Q: What does ML-r2SCAN+rVV10 give for LiBiTe2(21-31) surface (R-3m, No. 166)?
A: The E_vac − E_VBM is 4.92 eV.

Task: estimate the ML-DFT (r2SCAN) result for FePO4-II(112) surface.
Answer: E_vac − E_VBM 7.78 eV

Task: estimate the ML-DFT (r2SCAN) result for the (0001) surface of Ge5Si4ZrO15 (R-3).
Answer: E_vac − E_VBM 5.99 eV

Task: estimate the ML-DFT (r2SCAN) result for SrB2O4(101) surface (P2_1/c, No. 14).
Answer: E_vac − E_VBM 6.18 eV

Q: What does ML-DFT (r2SCAN) give for CdGa2SiAs4(100) surface (I-4, No. 82)?
A: The E_vac − E_VBM is 5.11 eV.

Task: estimate the ML-r2SCAN+rVV10 result for Ca4ZnO5(130) surface (I4/m, No. 87).
Answer: E_vac − E_VBM 4.21 eV

Q: What does ML-DFT (r2SCAN) give for Rb3FeF5(101) surface (I4/mcm, No. 140)?
A: The E_vac − E_VBM is 2.89 eV.

Task: estimate the ML-DFT (r2SCAN) result for Rb2Se(001) surface (P2_1/c, No. 14).
Answer: E_vac − E_VBM 2.89 eV

Task: estimate the ML-DFT (r2SCAN) result for Al2Sn(BO3)2Cl2(100) surface (I4_1/amd, No. 141).
Answer: E_vac − E_VBM 6.91 eV

Q: What does ML-r2SCAN+D4 give for C2ONCl(001) surface (P-1, No. 2)?
A: The E_vac − E_VBM is 7.16 eV.

Q: What does ML-r2SCAN+rVV10 give for the (001) surface of FrTl2NbS4 (I-42m)?
A: The E_vac − E_VBM is 5.51 eV.

Q: What does ML-DFT (r2SCAN) give for Ba2SrO3(010) surface (Fddd, No. 70)?
A: The E_vac − E_VBM is 3.29 eV.

Task: estimate the ML-r2SCAN+rVV10 result for Na2CdTe2(011) surface (P2_1/c, No. 14).
Answer: E_vac − E_VBM 4.63 eV

Task: estimate the ML-r2SCAN+rVV10 result for the (001) surface of Tl2Hg3S4 (C2/c).
Answer: E_vac − E_VBM 5.32 eV

Q: What does ML-r2SCAN+rVV10 give for RbLuTe2(0001) surface (R-3m, No. 166)?
A: The E_vac − E_VBM is 1.57 eV.

Task: estimate the ML-DFT (r2SCAN) result for ordered Cr4Sn0.4Ge0.6S8(11-1) surface (C2/m, No. 12).
Answer: E_vac − E_VBM 5.49 eV